Compound	Space group	Functional	Result
LaCoAl intermetallic	P4/nmm	ML-GGA-PBEsol	energy advantage of parallel spin alignment over the best alternative arrangement -1 meV per magnetic atom
ordered Sr1.5Ca0.5Ge	P4/mmm	ML-r²SCAN	Re ε_r at 633 nm wavelength 3
KBaO2 (potassium barium oxide)	C2/m	ML-r²SCAN+U	vibrational free energy F_vib at T = 298 K -13 meV/atom
Nb6CoIr intermetallic	Amm2	ML-r²SCAN	incompressibility K 203 GPa